formula	method	remark	result
I4/mmm Tb2O2Te(103) on P63/mmc SrAgP(10-14)	ML-r2SCAN+rVV10 with HSE06 band edges	4f levels left out	valence band step from SrAgP to Tb₂O₂Te -1.25 eV
film of tetragonal MgAs₄(100) on orthorhombic MoO₃(100)	ML-r2SCAN+rVV10 with HSE06 band edges	-	valence band step from MoO₃ to MgAs₄ 2.61 eV
film of orthorhombic Ca₂SnO₄(010) on post-perovskite CaPtO₃(110)	ML-r2SCAN+rVV10 with HSE06 band edges	-	valence band step from CaPtO₃ to Ca₂SnO₄ -1.33 eV
film of orthorhombic PbZrO₃(001) on hexagonal AlN(112̄0)	ML-r2SCAN+rVV10 with HSE06 band edges	-	valence band step from AlN to PbZrO₃ -0.50 eV
film of rock-salt MgO(100) on monoclinic Sb₂Se₃(010)	ML-r2SCAN+rVV10 with HSE06 band edges	-	valence band step from Sb₂Se₃ to MgO -0.91 eV
F-43m BeTe(110) on R-3m B6P(10-11)	ML-r2SCAN+rVV10 with HSE06 band edges	-	valence band step from B₆P to BeTe 0.66 eV
film of cubic MgTe₂(100) on hexagonal AlN(0001)A, coincidence cell 3	ML-r2SCAN+rVV10 with HSE06 band edges	-	valence band step from AlN to MgTe₂ 2.83 eV
film of rhombohedral MoS₂(0001) on rhombohedral MgPdF₆(213̄2̄)	ML-r2SCAN+rVV10 with HSE06 band edges	-	valence band step from MgPdF₆ to MoS₂ 3.51 eV
film of orthorhombic InVO₄(011) on tetragonal BaHfN₂(001)	ML-r2SCAN+rVV10 with HSE06 band edges	-	valence band step from BaHfN₂ to InVO₄ -3.72 eV
film of cubic AlAs(110) on orthorhombic CaTiO₃(001)	ML-r2SCAN+rVV10 with HSE06 band edges	-	valence band step from CaTiO₃ to AlAs 3.55 eV
film of orthorhombic Sr₃As₄(010) on orthorhombic CaZrO₃(010)	ML-r2SCAN+rVV10 with HSE06 band edges	-	valence band step from CaZrO₃ to Sr₃As₄ 3.42 eV
film of tetragonal BaAu₂O₄(112) on monoclinic Ga₂O₃(100), coincidence cell 2	ML-r2SCAN+rVV10 with HSE06 band edges	-	valence band step from Ga₂O₃ to BaAu₂O₄ 1.11 eV
film of tetragonal MgF₂(100) on hexagonal BN(0001)	ML-r2SCAN+rVV10 with HSE06 band edges	-	valence band step from BN to MgF₂ -4.86 eV
film of cubic Li₂Te(111) on orthorhombic Zn₂SnO₄(001) [spinel (100)]	ML-r2SCAN+rVV10 with HSE06 band edges	-	valence band step from Zn₂SnO₄ to Li₂Te 1.84 eV
film of rhombohedral GaBO₃(101̄1) on orthorhombic PdP₂O₆(010)	ML-r2SCAN+rVV10 with HSE06 band edges	-	valence band step from PdP₂O₆ to GaBO₃ 0.03 eV
film of zinc-blende AlSb(110) on tetragonal CdZnTe₂(100) [zincblende (110)]	ML-r2SCAN+rVV10 with HSE06 band edges	-	valence band step from CdZnTe₂ to AlSb 0.38 eV